Estimates, from a fitted model

Table. ML-estimated high-frequency dielectric constant.
MoDyBrO4 3.94
SiNCl 3.24
GaSbMg2N4 4.76
Mg6Si2Ge3C2 12.0
NdKI4 3.78
Pb0.9Sr0.1O2 6.1
Zr3Cs2F14 2.14
Fe0.99O0.7S0.3 6.9
Mg2S3 4.94
Ga0.98Be0.02As 10.9
FeMo1.88O8RbS0.12 3.60
Al12Mg2O22Sr2 2.60
Ba2CuO6Se 3.79
AsSeO 5.9
Zr0.97Se1.92Ho0.08 9.6
SmSbPt (F-43m) 17.1